{"formula": "FrGa(TeO4)2", "sg": "C2/m", "xc": "ML-r2SCAN", "density-of-states mass md* for holes [m0]": 5.0}